Hf4TaN4 (I4/m, No. 87) by ML-r2SCAN => interband ε2 (1.25 eV) 34.0
La5RuCu4 (P4/mmm, No. 123) by ML-r2SCAN => interband ε2 (1.25 eV) 19.9
CaSnAgSr (F-43m) by ML-r2SCAN => interband ε2 (1.25 eV) 11.9
Pd4AgS (C2/c) by ML-r2SCAN => interband ε2 (1.25 eV) 27.5
LiPd3Si2 (Imm2, No. 44) by ML-r2SCAN => interband ε2 (1.25 eV) 26.1
GePdZnMg (F-43m, No. 216) by ML-r2SCAN => interband ε2 (1.25 eV) 24.2
BaCaAg8B2 (R3m) by ML-r2SCAN => interband ε2 (1.25 eV) 26.8
Mg16Si7Ni16Ge (Fdd2) by ML-r2SCAN => interband ε2 (1.25 eV) 31.0
La2RuGaB (P4/mmm) by ML-r2SCAN => interband ε2 (1.25 eV) 30.9
Ti3Ni10Mo4Ir19 (Fm-3m) by ML-r2SCAN => interband ε2 (1.25 eV) 59.0
Ca2SrScS4 (P2/m, No. 10) by ML-r2SCAN => interband ε2 (1.25 eV) 0.97
MgNb (Pm-3m, No. 221) by ML-r2SCAN => interband ε2 (1.25 eV) 30.9
Ca3PtZn3Ge2 (P-62m, No. 189) by ML-r2SCAN => interband ε2 (1.25 eV) 17.4
NiWPd14 (P3212, No. 153) by ML-r2SCAN => interband ε2 (1.25 eV) 49.5
Au2Pt3Si (P63/mmc, No. 194) by ML-r2SCAN => interband ε2 (1.25 eV) 29.1
Ti3V2Bi12Te8 (C2/m) by ML-r2SCAN+rVV10 => interband ε2 (1.25 eV) 22.1
Ta3MgC (Cmcm, No. 63) by ML-r2SCAN => interband ε2 (1.25 eV) 28.4
TiCoNP (P63mc, No. 186) by ML-r2SCAN => interband ε2 (1.25 eV) 25.8
Cr5SnS2 (I4/mmm, No. 139) by ML-r2SCAN+rVV10 => interband ε2 (1.25 eV) 20.3
Mg4NiCu2Ag (R-3m, No. 166) by ML-r2SCAN => interband ε2 (1.25 eV) 10.7
ZnCuPdRh3 (P-43m) by ML-r2SCAN => interband ε2 (1.25 eV) 44.8
EuPtTiTe5 (Cmc21, No. 36) by ML-r2SCAN => interband ε2 (1.25 eV) 13.0
CaIr2P2 (C2/c, No. 15) by ML-r2SCAN => interband ε2 (1.25 eV) 18.4
Sc2Pt3NiSi4 (P-4m2, No. 115) by ML-r2SCAN => interband ε2 (1.25 eV) 18.6